Learned estimates of DFT results for known or invented materials (not calculations).

Calculations on PoSnS3 (Pnma, #62) with ML-DFT (r2SCAN) yield an electronic contribution to the dielectric constant from r2SCAN of 11.6.
With ML-r2SCAN+rVV10 with HSE06 band edges, we obtain for NiAl(110) on BeO(10−10) (wurtzite structure) an electron barrier height of 5.12 eV.